Properties predicted by machine learning for possibly hypothetical materials (not first-principles results):

- P4_2/nmc Zn3P2(100)/I4/mmm Ba2ZnN2(001) junction: ML-r2SCAN+rVV10 (remark: this method failed a lab check) work of separation 1.0 J/m²
- P-3m1 CaCd2Sb2(0001)/Fm-3m LaP(100) junction: ML-r2SCAN+rVV10 (remark: this method failed a lab check) work of separation 0.9 J/m²
- I4/mcm W5Si3(110)/Fm-3m KBr(100) junction: ML-r2SCAN+rVV10 (remark: this method failed a lab check) work of separation 0.5 J/m²
- I4/m Ti5Te4(110)/R-3m Ba3P2O8(0001) junction: ML-r2SCAN+rVV10 (remark: this method failed a lab check) work of separation 0.3 J/m²